Estimated by a model fitted to DFT

Q: What does ML-r2SCAN+rVV10 give for Fd-3m ZnGa2O4(100) on Fm-3m Rb2Te(110)?
A: The work of interfacial separation is 0.9 J/m^2.

Task: estimate the ML-r2SCAN+rVV10 result for the hafnium dihydride (101) (I4/mmm)/titanium (10-10) (P6_3/mmc) interface.
Answer: work of interfacial separation 3.4 J/m^2

Q: What does ML-r2SCAN+rVV10 give for the interface between nickel (001) and diniobium carbide (0001) (remark: this method has passed no lab check, and failed one on pairs that react)?
A: The work of separation (WoS) is 5.3 J/m^2.

Q: What does ML-r2SCAN+rVV10 give for the Zr9S2 (001) (I4_1/amd)/barium trisulfide (001) (P-42_1m) interface (remark: this method failed a lab check: work of separation)?
A: The work of interfacial separation is 3.7 J/m^2.

Q: What does ML-r2SCAN+rVV10 give for the platinum (111) (Fm-3m)/copper diselenide (010) (Pnnm) interface?
A: The work of interfacial separation is 2 J/m^2.

Q: What does ML-r2SCAN+rVV10 give for the ZrRu (100) (Pm-3m)/Pd3S (111) (Cmcm) interface?
A: The work of interfacial separation is 4.8 J/m^2.

Q: What does ML-r2SCAN+rVV10 give for the magnesium iodide (0001) (P-3m1)/zirconia (111) (Fm-3m) interface?
A: The work of interfacial separation is 0.3 J/m^2.

Q: What does ML-r2SCAN+rVV10 give for the copper germanium telluride (010) (Imm2)/pentatitanium trisilicide (10-10) (P6_3/mcm) interface?
A: The work of interfacial separation is 2.3 J/m^2.

Task: estimate the ML-r2SCAN+rVV10 result for Cmcm YGe(010) on P21/c ZrO2(111) (remark: this method failed a lab check: work of separation).
Answer: work of interfacial separation 1.3 J/m^2

Q: What does ML-r2SCAN+rVV10 give for the titanium nitride (100) (Fm-3m)/MnPd (001) (P4/mmm) interface?
A: The work of interfacial separation is 2.4 J/m^2.

Task: estimate the ML-r2SCAN+rVV10 result for I4/mmm HfH2(101) on Pnma SrHfO3(010) (remark: this method failed a lab check: work of separation).
Answer: work of interfacial separation 1.5 J/m^2

Q: What does ML-r2SCAN+rVV10 give for the molybdenum (110) (Im-3m)/BaSiN2 (010) (Cmce) interface (remark: this method failed a lab check: work of separation)?
A: The work of interfacial separation is 0.7 J/m^2.

Q: What does ML-r2SCAN+rVV10 give for the tungsten (111) (Pm-3n)/La2GeI2 (0001) (R-3m) interface (remark: this method failed a lab check: work of separation)?
A: The work of interfacial separation is 0.8 J/m^2.

Task: estimate the ML-r2SCAN+rVV10 result for Fdd2 PdF4(010) on P63mc BeO(0001)B.
Answer: work of interfacial separation 1.7 J/m^2

Q: What does ML-r2SCAN+rVV10 give for the LaCuO3 (10-14) (R-3c)/strontium metatantalate (100) (Pnma) interface (remark: this method failed a lab check: work of separation)?
A: The work of interfacial separation is 2.3 J/m^2.

Q: What does ML-r2SCAN+rVV10 give for the cadmium sulfide (110) (F-43m)/lithium cobalt oxide (10-14) (R-3m) interface?
A: The work of interfacial separation is 0.8 J/m^2.